| crystal | theory | remark | formation energy [eV/atom] |
|---|---|---|---|
| a-Si0.69Al0.31O0.535N0.873 | ML-r²SCAN+rVV10 | a learned potential made the glass | -1.80 |
| amorphous 82.4SiO2-5.9Al2O3-5.9La2O3-5.9P2O5 (mol%) | ML-r²SCAN+rVV10 | a learned potential made the glass | -3.01 |
| a-As49Te30Se21 | ML-r²SCAN+rVV10 | a learned potential made the glass | 0.07 |
| Ni38Pt37Al25 amorphous alloy | ML-r2SCAN | a learned potential made the glass | -0.43 |
| a-Sb22As13Ge8Se57 | ML-r²SCAN+rVV10 | a learned potential made the glass | -0.14 |
| a-Ga0.4Zr0.38B0.22O1.147N0.362 | ML-r²SCAN+rVV10 | a learned potential made the glass | -2.36 |
| a-Ti0.73Sc0.27O0.445N0.946 | ML-r²SCAN+rVV10 | a learned potential made the glass | -2.22 |
| a-Hf27S73 | ML-r²SCAN+rVV10 | a learned potential made the glass | -1.32 |
| a-Al0.56Si0.23Ca0.21O0.885N0.417 | ML-r²SCAN+rVV10 | a learned potential made the glass | -2.57 |
| amorphous 64.6HfO2-26.6Al2O3-8.9SiO2 (mol%) | ML-r²SCAN+rVV10 | a learned potential made the glass | -3.47 |
| amorphous Zn61Te39 oxide | ML-r²SCAN+rVV10 | a learned potential made the glass | -1.41 |
| amorphous Si79Sc10P11 oxide | ML-r²SCAN+rVV10 | a learned potential made the glass | -2.96 |